Estimates for ideal, clean interfaces

| Compound | Method | Remark | Result |
|---|---|---|---|
| film of hexagonal NbN (10$\bar{1}$0) on hexagonal Ti (10$\bar{1}$1) | surrogate r²SCAN+rVV10 | - | work of separation (WoS) 4.6 J/m^2 |
| P63/mmc Ta4AlC3(0001) on P63/mmc ZrNi3(0001) | surrogate r²SCAN+rVV10 | - | work of separation (WoS) 4.7 J/m^2 |
| film of monoclinic V$_2$O$_5$ (001) on α-Li$_3$N (10$\bar{1}$0) | surrogate r²SCAN+rVV10 | - | work of separation (WoS) 1.4 J/m^2 |
| film of Hf (0001) on TiAl-terminated Ti$_3$AlC (111) | surrogate r²SCAN+rVV10 | this method has passed no lab check, and failed one on pairs that react | interfacial cleavage energy 3.9 J/m^2 |